Neural-network predictions:

MgCr2S4 in Fd-3m, P on Cr's site, in the growth that favours it most; ML-r2SCAN with HSE06 band edges (remark: further charges may be stable); energy of defect formation with the Fermi level at the gap centre 1.36 eV
Li4La3GaO8 in Ibam; ML-r2SCAN; predicted bandgap 3.60 eV
AlGaAs₂(100) [P-4m2] [zincblende (110)]/MoSe₂(0001) [P6₃/mmc] interface; ML-r2SCAN+rVV10 with HSE06 band edges; VBO (AlGaAs₂ − MoSe₂) -0.05 eV
Ti10SnO21 in Fddd; ML-PBEsol; shear modulus of elasticity 65 GPa
Zn₄ScGe₂ in #62, (201)-oriented surface; ML-r2SCAN; specific surface energy 0.80 J/m2
single-layer HfS₂ in contact with Sb(01-12); ML-r2SCAN+rVV10 with HSE06 band edges (remark: this method failed a lab check); Schottky barrier height for electrons 0.25 eV
single-layer GaS in contact with Pd(110); ML-r2SCAN+rVV10 with HSE06 band edges (remark: this method failed a lab check); Schottky barrier height for electrons 1.11 eV
Ge₂Sb₂Te₅(0001) [P-3m1]/InP(100) [F-43m] interface, lattice match 4; ML-r2SCAN+rVV10 with HSE06 band edges; VBO (Ge₂Sb₂Te₅ − InP) 0.10 eV
Ba2PdAu in P21/m; ML-r2SCAN; shear modulus of elasticity 14.3 GPa
Th(100) [Fm-3m] on a Bi₂Te₃(0001) [R-3m] substrate; ML-r2SCAN+rVV10 with HSE06 band edges (remark: this method failed a lab check); Schottky barrier height for electrons -0.59 eV
PtSn/c-BN(001); ML-r2SCAN; interfacial energy σ 4.98 J/m2
HfW₂(110) [Fd-3m] on a MgBr₂(0001) [P-3m1] substrate; ML-r2SCAN+rVV10 (remark: this method failed a lab check); interfacial work of separation 0.40 J/m2
amorphous As51Zn30Ca19; ML-r2SCAN+rVV10 (remark: a learned potential made the glass); mass density (ρ) 4.65 g cm⁻³
TaSm₂Sr₃O₉ in #164; ML-r2SCAN; plasma frequency ωp 0.95 eV
C2/m Y2Si2O7(110) on F-43m CdTe(110); ML-r2SCAN+rVV10 with HSE06 band edges; VBO (Y₂Si₂O₇ − CdTe) -2.73 eV
amorphous Al59La41 oxynitride with 5% N; ML-r2SCAN+rVV10 (remark: a learned potential made the glass); modulus of elasticity in tension 100 GPa
La₇C₅₄ in #162, (20-21)-oriented surface; ML-r2SCAN; vacuum work function 3.17 eV
MoGa₁₅Ni₁₆Se₂₄B₈ in #1; ML-r2SCAN; shear modulus of elasticity 48.6 GPa
AlGaSb (Al fraction 0.25)–AlGaSb (Al fraction 0.9375) heterointerface, coherently strained to (001)-oriented GaSb; ML-HSE06 + spin-orbit coupling (remark: this method failed a lab check); VBO (Al₀.₂₅Ga₀.₇₅Sb − Al₀.₉₃₇₅Ga₀.₀₆₂₅Sb) 0.31 eV
HfMo2C3 in Immm; ML-HSE06; predicted bandgap 0.00 eV
Cu₅Fe₃In₂SeS₉ in #25, antisite Fe on the Cu sublattice, growth conditions giving the lowest defect formation energy; ML-r2SCAN+rVV10 with HSE06 band edges (remark: further charges may be stable); energy of defect formation with the Fermi level at the gap centre 0.35 eV
cadmium sulphide in #216, Cdᵢ migration, ion charge: 2, path: the easiest; ML-r2SCAN on a learned potential's paths; activation barrier for hopping 0.58 eV
Al₆ZnMn₄Na₃ in #71; ML-r2SCAN; shear modulus of elasticity 27.9 GPa
Ti₆Cs₂O₁₃ in #12, substitutional Cl on the O site, growth conditions giving the lowest defect formation energy; ML-r2SCAN with HSE06 band edges (remark: further charges may be stable); energy of defect formation with the Fermi level at the gap centre 0.31 eV